ML estimates for real and hypothetical materials.

When HgxCd1−xTe (x = 0.125)/MgSe1−xTex (x = 0.25), (110) orientation, at the in-plane lattice constant of GaSb is calculated with ML-HSE06 + SOC (remark: this method failed a lab check), the VBO (Hg0.125Cd0.875Te − MgSe0.75Te0.25) is 1.5 eV. We ran ML-HSE06 + SOC on ZnSe/Al0.0625Ga0.9375As0.625P0.375, (001) orientation, at the in-plane lattice constant of InP (remark: this method failed a lab check) and found that its VBO (ZnSe − Al0.0625Ga0.9375As0.625P0.375) is -0.8 eV.